According to ML-r²SCAN, the (170) surface of Na2Zr3O6(O2) [Cmcm] has a valence band maximum below the vacuum level of 5.35 eV. At the ML-r²SCAN+rVV10 level, amorphous In73Zn25Cr2 oxide (remark: a learned potential made the glass) shows a formation energy of -1.75 eV atom⁻¹. According to ML-r²SCAN+rVV10, amorphous 64.3SiO2-19Al2O3-16.7ZnO (mol%) (remark: a learned potential made the glass) has a Young's modulus of 81 GPa. At the ML-r²SCAN with HSE06 band edges level, a native O interstitial (O_i) in In2TiO5 [Cmcm, #63] (remark: further charges may be stable) shows a (+/0) CTL above the VBM of 1.26 eV. At the ML-r²SCAN+rVV10 level, a-Si21Se69As10 (remark: a learned potential made the glass) shows a density (d) of 3.65 g cm⁻³. At the ML-r²SCAN+rVV10 level, a La8SnSb5(010) slab [Pmmn, #59] shows a surface energy of 0.94 J/m². At the ML-r²SCAN and HSE06 level, RbTlIrF6 [P-31c] shows an electronic dielectric constant of 2.37. At the ML-r²SCAN level, Hf3Mg2NiPd3Rh3 [P-3m1] shows an estimated bandgap energy of 0.00 eV. According to ML-r²SCAN, SrWO4 [C2/m, #12] has a hole effective mass of 7.0 m0. According to ML-r²SCAN+rVV10, the interface between cobalt aluminide (110) and rhenium trioxide (110) (rhenium trioxide type) (remark: this method failed a lab check) has a work of separation of 1.57 J/m². At the ML-PBEsol level, a SrSn2Sb2As4(10-10) slab [P-3m1, #164] shows a surface energy of 0.53 J/m². According to ML-r²SCAN+rVV10, KTlBeBr4 [P2_1/m, #11] has a formation energy from the elements of -1.38 eV atom⁻¹. According to ML-r²SCAN+rVV10, CsPd8AuSe3 [P6_3/mmc, #194] (remark: without LO-TO splitting) has a top zone-centre optical mode of 259 cm⁻¹. At the ML-r²SCAN level, a dilute Se impurity in Hf [P6_3/mmc, #194] shows a ΔH_sol (elemental solute reference) of -0.31 eV. At the ML-HSE06 level, a N-for-O substitution (N_O) in NaSr2IO6 [P2_1/c, #14] (remark: further charges may be stable) shows an acceptor ionization energy (0/−) of 2.72 eV. According to ML-HSE06 on a learned potential's paths, migration of the Cu vacancy in K2Cu4Sc4S9 [C2/m, #12] (ion charge: 1, path: the easiest) has an Em of 0.98 eV. According to ML-r²SCAN, BaC2 [I4/mcm] has an ε∞ (r2SCAN) of 3.76. According to ML-r²SCAN+rVV10 with HSE06 band edges, zinc telluride (100)/germanium (110) has an Ev(film) - Ev(substrate) of -0.82 eV. According to ML-r²SCAN, the (211) surface of Al2GeTe [I-42d] has a surface energy of 0.76 J/m². At the ML-r²SCAN and r²SCAN+rVV10 level, AlSiS3 [P-1, #2] shows an electronic dielectric constant of 5.32. At the ML-RPBE level, a Ge4AsN(01-12) slab [R3m, #160] shows a C adsorption energy (RPBE) of 3.57 eV. At the ML-r²SCAN level, a Nb5Bi(001) slab [C2/m, #12] shows a surface energy of 0.86 J/m². According to ML-r²SCAN with HSE06 band edges, an In-for-Cd substitution (In_Cd) in CdAl4As4Se [R3m, #160] (growth conditions giving the lowest defect formation energy) (remark: further charges may be stable) has a defect formation enthalpy with the Fermi energy at midgap of 0.15 eV. According to ML-r²SCAN+rVV10 with HSE06 band edges, monolayer α-In2Se3 (octahedral In down) on Mo(110) (remark: this method failed a lab check) has a ΦBn of 0.19 eV. According to ML-r²SCAN+rVV10, La2MgS4 [Pnma] has an estimated bandgap energy of 2.87 eV. According to ML-r²SCAN, SrCu2S2 [P-3m1, #164] has an estimated bandgap energy of 1.39 eV. According to ML-r²SCAN, Mg3Zr2Ta5Zn6Co4 [P-42m, #111] has a compression modulus of 134 GPa. According to ML-HSE06, Y3Sn6N11 [P4bm, #100] has an electronic dielectric constant of 5.94. At the ML-r²SCAN level, K2CaSiSnGe [Amm2, #38] shows a hole effective mass of 0.65 m0. According to ML-r²SCAN+rVV10 with HSE06 band edges, Au(111) on LiF(110) (rock salt structure) has a ΦBn of 6.57 eV. At the ML-r²SCAN level, Al2Ir3N2 [R-3m, #166] shows a formation energy from the elements of -0.48 eV atom⁻¹. According to ML-r²SCAN with HSE06 band edges, interstitial H in B [Pnnm] (in the growth that favours it most) (remark: further charges may be stable) has a defect formation enthalpy with the Fermi energy at midgap of 1.78 eV.